1. tetragonal ErAgMo₃O₁₁ [I4̄, #82]: ML-r2SCANh (remark: without LO-TO splitting) highest phonon wavenumber at q = 0 (without LO–TO splitting) 957 cm⁻¹
2. monoclinic VO(TeO₃) [P2₁/c, #14]: ML-r2SCAN+U CBM effective mass 3 m₀
3. rhombohedral silicon(IV) oxide (SiO₂) [R3̄m, #166], (0001) face: ML-r²SCAN E_surf 0.7 J m-2
4. a-As₃₀Te₂₈Se₂₃Si₁₉: ML-r2SCAN+rVV10 (remark: a learned potential made the glass) ρ 4.3 g/cm3
5. rhombohedral Ca₅Cr₂Ge₂O₁₃ [R3m, #160]: ML-r²SCAN shear elastic modulus 83 GPa
6. monoclinic Zn₂FeAsO₆ [C2/c, #15], temp. 300 K: ML-r²SCAN kL (no isotope scattering) 11 W/(m K)
7. trigonal Nb₂TcAs₃S₆ [P3̄m1, #164]: ML-r2SCAN+rVV10 bulk modulus B 48 GPa
8. rhombohedral LaAu₃Al₇ [R3̄c, #167]: ML-r²SCAN predicted energy gap 0.0 eV
9. Al₂O₃–NiSb interface: ML-r²SCAN (remark: a learned potential made the glass; this method failed a lab check) effective gate work function φm,eff 4.8 eV
10. orthorhombic UHf₄N₆ [Cmcm, #63], neutral N vacancy, under nitrogen-rich conditions: ML-r²SCAN E_f 3.8 eV
11. CaAg(010) (Cmcm)/WN(101̄2) (P6̄m2) interface, lattice match 4: ML-r2SCAN+rVV10 (remark: this method failed a lab check) work of separation 2.4 J m-2
12. Cd2In2S [R-3m], (10-14) surface: ML-r2SCAN+rVV10 WF 3.9 eV